Estimated by a model fitted to DFT

ML-predicted r²SCAN+rVV10 run on tetragonal In (101) deposited on cubic TbAs (100) finished: W_sep = 0.84 J/m²
ML-predicted r²SCAN+rVV10 run on hexagonal MgB2 (10-10) deposited on hexagonal Be (10-11) finished: W_sep = 3.6 J/m²